Estimated by a model fitted to DFT

ML-HSE06 hybrid DFT predicts that an oxygen-site vacancy neighboring phosphorus replacing oxygen in monoclinic HfO2 (remark: shallow levels aren't counted) has a (-/0) acceptor level above the valence band of 4.59 eV.
ML-predicted HSE06 hybrid DFT predicts that an interstitial copper atom neighboring lithium replacing zirconium in monoclinic ZrO2 [P21/c] (remark: shallow levels aren't counted) has a (0/+) donor level above the valence band of 1.03 eV.
ML-HSE06 hybrid DFT predicts that As on La's site next to a vacancy of O in rhombohedral LaAlO3 [R-3c] (remark: shallow levels aren't counted) has a (-/0) acceptor level above the valence band of 3.89 eV.
ML-estimated HSE06 hybrid DFT predicts that an interstitial cobalt atom neighboring a silicon-site vacancy in zircon (ZrSiO4) (remark: shallow levels aren't counted) has a (-/+) transition level above the valence band of 2.27 eV.
ML-predicted HSE06 hybrid DFT predicts that interstitial H next to interstitial H in cubic Y2O3 [Ia-3] (remark: shallow levels aren't counted) has a (2-/0) transition level above the valence band of 4.08 eV.
ML-estimated HSE06 hybrid DFT predicts that sulfur replacing oxygen neighboring phosphorus replacing oxygen in α-quartz SiO2 [P3221] (remark: shallow levels aren't counted) has a (2+/3+) triple donor level above the valence band of 0.64 eV.
ML-HSE06 hybrid DFT predicts that S on O's site next to Sb on Hf's site in HfZrO4 [Pc] (an ordered alloy) (remark: shallow levels aren't counted) has a (+/3+) transition level above the valence band of 1.79 eV.
estimated HSE06 hybrid DFT gives gallium replacing oxygen neighboring iron replacing aluminum in θ-Al2O3 (remark: shallow levels aren't counted) a (+/2+) double donor level above the valence band of 2.96 eV.
ML-predicted HSE06 hybrid DFT predicts that nitrogen replacing silicon neighboring cadmium replacing carbon in 4H-SiC [P63mc] (remark: shallow levels aren't counted) has a (-/0) acceptor level above the valence band of 1.45 eV.
surrogate HSE06 hybrid DFT predicts that sodium replacing zinc neighboring manganese replacing zinc in zinc blende ZnS (remark: shallow levels aren't counted) has a (-/0) acceptor level above the valence band of 1.15 eV.
ML-HSE06 hybrid DFT predicts that lanthanum replacing boron neighboring boron on the nitrogen site in h-BN [P63/mmc] (remark: shallow levels aren't counted) has a (2+/3+) triple donor level above the valence band of 0.62 eV.
ML-HSE06 hybrid DFT gives an interstitial potassium atom neighboring tin replacing gallium in wurtzite GaN (remark: shallow levels aren't counted) a (0/2+) transition level above the valence band of 3.09 eV.
surrogate HSE06 hybrid DFT predicts that rhenium replacing indium neighboring niobium replacing gallium in InGaZnO4 [P2/m] (modeled as an ordered alloy) (remark: shallow levels aren't counted) has a (3+/4+) transition level above the valence band of 1.67 eV.
surrogate HSE06 hybrid DFT predicts that Sn on In's site next to interstitial Cr in bixbyite In2O3 [Ia-3] (remark: shallow levels aren't counted) has a (3+/4+) transition level above the valence band of 0.96 eV.
ML-predicted HSE06 hybrid DFT gives oxygen on the zinc site neighboring manganese replacing zinc in wurtzite ZnO (remark: shallow levels aren't counted) a (2+/3+) triple donor level above the valence band of 0.2 eV.
surrogate HSE06 hybrid DFT predicts that an interstitial carbon atom neighboring carbon replacing silicon in zinc blende Si0.5Ge0.5 [F-43m] (modeled as an ordered alloy) (remark: shallow levels aren't counted) has a (-/0) acceptor level above the valence band of 0.91 eV.
ML-HSE06 hybrid DFT predicts that an interstitial copper atom neighboring sodium replacing silicon in HfSiO4 [I41/amd] (remark: shallow levels aren't counted) has a (0/+) donor level above the valence band of 1.44 eV.
ML-HSE06 hybrid DFT predicts that an interstitial vanadium atom neighboring tellurium replacing nitrogen in wurtzite AlN [P63mc] (remark: shallow levels aren't counted) has a (-/0) acceptor level above the valence band of 5.46 eV.
ML-estimated HSE06 hybrid DFT gives nitrogen replacing selenium neighboring carbon replacing selenium in sphalerite ZnSe (remark: shallow levels aren't counted) a (3-/2-) triple acceptor level above the valence band of 1.41 eV.
ML-estimated HSE06 hybrid DFT gives carbon replacing cerium neighboring arsenic replacing oxygen in ceria (CeO2) [Fm-3m] (remark: shallow levels aren't counted) a (3+/5+) transition level above the valence band of 1.5 eV.
ML-estimated HSE06 hybrid DFT predicts that strontium replacing tungsten neighboring phosphorus replacing tungsten in 2H-WSe2 (remark: shallow levels aren't counted) has a (2-/-) double acceptor level above the valence band of 0.94 eV.
ML-HSE06 hybrid DFT predicts that platinum at a substitutional site neighboring palladium at a substitutional site in c-Si (remark: shallow levels aren't counted) has a (0/+) donor level above the valence band of 0.27 eV.